Surrogate-model predictions

compound; symmetry; system; functional; remark; result
4H-SiC; P63mc, no. 186; Pd-on-C substitution neighboring a B-on-C substitution; ML-predicted hybrid DFT (HSE06); shallow levels aren't counted; (1-/2-) CTL above the VBM 2.5 eV
diamond cubic Si; Fd-3m; Pd on Si's site next to interstitial Cl; ML-estimated hybrid DFT (HSE06); shallow levels aren't counted; (1+/0) CTL above the VBM 0.58 eV
AlN; -; native N interstitial neighboring a C-on-N substitution; ML-estimated hybrid DFT (HSE06); shallow levels aren't counted; (2+/1+) CTL above the VBM 1.57 eV
GaSb; -; native Sb interstitial neighboring a Li interstitial; ML-estimated hybrid DFT (HSE06); shallow levels aren't counted; (2+/1+) CTL above the VBM 0.16 eV
HfO2; Pca21, no. 29; La-on-Hf substitution neighboring a K-on-Hf substitution; ML-estimated hybrid DFT (HSE06); shallow levels aren't counted; (2-/4-) CTL above the VBM 1.91 eV
hexagonal La2O3; P-3m1, no. 164; Cl-on-O substitution neighboring an Al-on-La substitution; ML-predicted hybrid DFT (HSE06); shallow levels aren't counted; (0/1-) CTL above the VBM 5 eV
monoclinic ZrO2; P21/c; Hf on Zr's site next to Si on O's site; estimated hybrid DFT (HSE06); shallow levels aren't counted; (6+/4+) CTL above the VBM 2.37 eV
diamond-cubic Ge; Fd-3m; Sb on Ge's site next to interstitial C; ML-predicted hybrid DFT (HSE06); shallow levels aren't counted; (0/1-) CTL above the VBM 0.67 eV
zinc-blende InP; F-43m; As on In's site next to Zn on In's site; ML-predicted hybrid DFT (HSE06); shallow levels aren't counted; (1+/0) CTL above the VBM 0.89 eV
α-SnO; -; Cr interstitial neighboring a Si-on-O substitution; ML-hybrid DFT (HSE06); shallow levels aren't counted; (3+/2+) CTL above the VBM 0.15 eV
hafnon (HfSiO4); -; C interstitial neighboring an As-on-Hf substitution; ML-hybrid DFT (HSE06); shallow levels aren't counted; (2-/3-) CTL above the VBM 5.31 eV
CaF2; Fm-3m, no. 225; P-on-Ca substitution neighboring a Be-on-Ca substitution; ML-predicted hybrid DFT (HSE06); shallow levels aren't counted; (4+/3+) CTL above the VBM 0.21 eV
HfZrO4; Pc, no. 7; Li interstitial neighboring a Ga-on-Hf substitution, an ordered alloy; surrogate hybrid DFT (HSE06); shallow levels aren't counted; (1+/0) CTL above the VBM 0.61 eV
α-Al2O3; R-3c, no. 167; Na-on-Al substitution neighboring an As-on-Al substitution; ML-estimated hybrid DFT (HSE06); shallow levels aren't counted; (0/2-) CTL above the VBM 4.74 eV
beta-Ga2O3; C2/m, no. 12; native O interstitial neighboring a Li-on-Ga substitution; estimated hybrid DFT (HSE06); shallow levels aren't counted; (1-/2-) CTL above the VBM 2.6 eV
InGaZnO4; P2/m; Be on Ga's site next to Fe on Ga's site, an ordered alloy; ML-estimated hybrid DFT (HSE06); shallow levels aren't counted; (0/1-) CTL above the VBM 0.98 eV
GaN; -; Si-on-N substitution neighboring a C-on-N substitution; ML-predicted hybrid DFT (HSE06); shallow levels aren't counted; (1-/2-) CTL above the VBM 2.26 eV